Estimated by a model fitted to DFT

c-BAs, pair made of a S dopant on an As site and interstitial Be | surrogate HSE06 | binding energy of the complex for Fermi level at the conduction band minimum (energy cost of separating the pair): 0.56 eV
zinc-blende SiGe, pair made of a Mg dopant on a Ge site and interstitial Fe, ordered alloy phase | ML-predicted HSE06 (remark: shallow levels aren't counted) | donor ionization energy (+/0): 0.93 eV
bromellite (BeO), pair made of a Fe dopant on a Be site and a vacant Be site | estimated HSE06 | binding energy of the complex for Fe(Be)⁺ + Va(Be)²⁻ → (Fe(Be)-Va(Be))⁻ (energy cost of separating the pair): 1.78 eV
Ge, pair made of interstitial Cu and interstitial Fe | ML-estimated HSE06 (remark: shallow levels aren't counted) | E_CBM - E(2+/+): 0.56 eV
rock-salt TaC, migration of the Sn(Ta)–Va(Ta) pair | estimated r2SCAN | migration barrier: 4.73 eV
AlN, pair made of a Sc dopant on an Al site and interstitial Cl | surrogate HSE06 | binding energy of the complex for Sc(Al)⁰ + Clᵢ⁻ → (Sc(Al)-Clᵢ)⁻ (energy cost of separating the pair): 0.69 eV
2H-MoS₂ (space group P6₃/mmc), pair made of a K dopant on a Mo site and a vacant S site | ML-estimated HSE06 | binding energy of the complex for K(Mo)⁻ + Va(S)⁰ → (K(Mo)-Va(S))⁻ (energy cost of separating the pair): 1.88 eV
alpha-SnO, pair made of a P dopant on an O site and a Sr dopant on a Sn site | ML-HSE06 | binding energy of the complex for P(O)⁻ + Sr(Sn)⁰ → (P(O)-Sr(Sn))⁻ (energy cost of separating the pair): -0.17 eV
4H-SiC, migration of the Y(Si)–Va(Si) pair, 2- charge state | estimated r2SCAN | migration barrier: 3.63 eV
sinoite (Si₂N₂O), pair made of a S dopant on a N site and a Se dopant on a N site | ML-HSE06 | binding energy of the complex for S(N)⁻ + Se(N)⁻ → (S(N)-Se(N))²⁻ (energy cost of separating the pair): -0.21 eV
corundum Al₂O₃, Nb diffusing interstitially, neutral charge state | ML-r2SCAN | migration barrier: 2.25 eV
diamond cubic Si (space group Fd-3m), Pt on Si's site next to interstitial vanadium (V, which isn't a vacancy) | ML-predicted HSE06 | binding energy of the complex for Pt(Si)⁻ + vanadiumᵢ⁰ → (Pt(Si)-vanadiumᵢ)⁻ (energy cost of separating the pair): 1.54 eV
InP, pair made of a Cu dopant on an In site and an O dopant on a P site | ML-predicted HSE06 | binding energy of the complex for Cu(In)²⁻ + O(P)⁺ → (Cu(In)-O(P))⁻ (energy cost of separating the pair): 1.19 eV
BN (space group F-43m), Cl on N's site next to interstitial F | ML-HSE06 | binding energy of the complex for Cl(N)⁰ + Fᵢ⁻ → (Cl(N)-Fᵢ)⁻ (energy cost of separating the pair): 1.21 eV
bixbyite In₂O₃ (space group Ia-3), pair made of a Zr dopant on an In site and interstitial Li | estimated HSE06 | binding energy of the complex for Zr(In)⁺ + Liᵢ⁺ → (Zr(In)-Liᵢ)²⁺ (energy cost of separating the pair): -0.35 eV
zinc-blende GaAs (space group F-43m), vacancy of Ga next to interstitial Ni | surrogate HSE06 | binding energy of the complex for neutral pair from neutral constituents (energy cost of separating the pair): 1.57 eV